Estimated by a model fitted to DFT

With ML-r2SCAN+rVV10, we obtain for Bi2Al4O9(100) covered by MgAu(100) (remark: this method failed a lab check: work of separation) an interfacial work of separation of 0.4 J m-2.

With ML-r2SCAN+rVV10, we obtain for Ta5Ge3(110) covered by Ti3AlN(110) an interfacial work of separation of 4.36 J m-2.

With ML-r2SCAN+rVV10, we obtain for R-3m HgIn(01-12) on P213 PtAl(100) an interfacial work of separation of 1.76 J m-2.

Calculations on Fm-3m Li2Te(111) on Cmc21 Sr2Nb2O7(010) with ML-r2SCAN+rVV10 yield an interfacial work of separation of 0.7 J m-2.

With ML-r2SCAN+rVV10, we obtain for TiN(100) covered by MnGa(001) an interfacial work of separation of 2.32 J m-2.

Calculations on P6/mmm YGa2(11-20) on R-3m PdCoO2(01-12) with ML-r2SCAN+rVV10 yield an interfacial work of separation of 2.53 J m-2.

Calculations on TaB(010) covered by fcc Co(111) with ML-r2SCAN+rVV10 yield an interfacial work of separation of 5.25 J m-2.

With ML-r2SCAN+rVV10, we obtain for CoB(210) covered by MnPt(001) an interfacial work of separation of 4.14 J m-2.

With ML-r2SCAN+rVV10, we obtain for Im-3m W(100) on C2/m Al2O3(100) (remark: this method failed a lab check: work of separation) an interfacial work of separation of 1.29 J m-2.

Calculations on Pm-3m YAg(111) on F-43m TbNiSb(110) with ML-r2SCAN+rVV10 (remark: this method failed a lab check: work of separation) yield an interfacial work of separation of 2.24 J m-2.

Calculations on Pm-3n V3Ge(110) on R-3m KLaO2(0001) with ML-r2SCAN+rVV10 (remark: this method failed a lab check: work of separation) yield an interfacial work of separation of 0.57 J m-2.

With ML-r2SCAN+rVV10, we obtain for AlP(100) covered by cubic C(100) an interfacial work of separation of 4.06 J m-2.

With ML-r2SCAN+rVV10, we obtain for SiS2(100) covered by PbO(100) an interfacial work of separation of 0.15 J m-2.

Calculations on VRh3(100) covered by ZrSiSe(001) with ML-r2SCAN+rVV10 yield an interfacial work of separation of 2.46 J m-2.

Calculations on HoHg(111) covered by Ta2C(0001) with ML-r2SCAN+rVV10 yield an interfacial work of separation of 3.33 J m-2.

Calculations on I4/mmm Pt2Si(112) on I-42d CuGaSe2(101) with ML-r2SCAN+rVV10 (remark: this method failed a lab check: work of separation) yield an interfacial work of separation of 1.32 J m-2.

With ML-r2SCAN+rVV10, we obtain for Fm-3m Co2FeAl(100) on C2/m Ni3Sn4(001) an interfacial work of separation of 4.02 J m-2.

With ML-r2SCAN+rVV10, we obtain for Ga2Te5(121) covered by CoO(100) an interfacial work of separation of 0.7 J m-2.

With ML-r2SCAN+rVV10, we obtain for LiGa(111) covered by Dy(0001) an interfacial work of separation of 1.66 J m-2.

With ML-r2SCAN+rVV10, we obtain for Ti5Al2C3(0001) covered by TaB2(10-11) an interfacial work of separation of 4.52 J m-2.

Calculations on YNi2(111) covered by Cu(110) with ML-r2SCAN+rVV10 yield an interfacial work of separation of 3.3 J m-2.

Calculations on MoB(001) covered by Ta2Te3(20-1) with ML-r2SCAN+rVV10 yield an interfacial work of separation of 1.14 J m-2.

With ML-r2SCAN+rVV10, we obtain for Mo2GaC(0001) covered by Ru4Si3(001) an interfacial work of separation of 5 J m-2.

With ML-r2SCAN+rVV10, we obtain for Sn(100) covered by TaB2(0001) an interfacial work of separation of 3.2 J m-2.

With ML-r2SCAN+rVV10, we obtain for FeAs2(010) covered by TiSb2(101) (remark: this method failed a lab check: work of separation) an interfacial work of separation of 1.69 J m-2.

With ML-r2SCAN+rVV10, we obtain for Co(0001)/TiSi-terminated Mn5Si3-type Ti5Si3(0001) (remark: this method has passed no lab check, and failed one on pairs that react) an interfacial work of separation of 4.11 J m-2.

With ML-r2SCAN+rVV10, we obtain for Li2AgSb(110) covered by HfSiO4(100) an interfacial work of separation of 0.84 J m-2.

With ML-r2SCAN+rVV10, we obtain for InP(110) covered by YSb(100) (remark: this method failed a lab check: work of separation) an interfacial work of separation of 0.61 J m-2.

With ML-r2SCAN+rVV10, we obtain for Pt(100) covered by TiAlN2(110) [rock salt (100)] an interfacial work of separation of 3.3 J m-2.

With ML-r2SCAN+rVV10, we obtain for ZnRh2O4(100) covered by Ba2CaWO6(110) an interfacial work of separation of 2.2 J m-2.

Calculations on YVO4(100) covered by Ru(0001) with ML-r2SCAN+rVV10 (remark: this method failed a lab check: work of separation) yield an interfacial work of separation of 1.07 J m-2.

Calculations on MoSi2(001) covered by LaCuO3(10-14) with ML-r2SCAN+rVV10 yield an interfacial work of separation of 3.39 J m-2.